# Approximate values from a learned model for known or invented materials

* Y7HoSe8O27 (space group I2_12_12_1, no. 24): ML-r²SCAN widest phonon gap 88 cm-1
* BaMn9NbSbP4 (space group I4/m, no. 87): ML-r²SCAN widest phonon gap 25 cm-1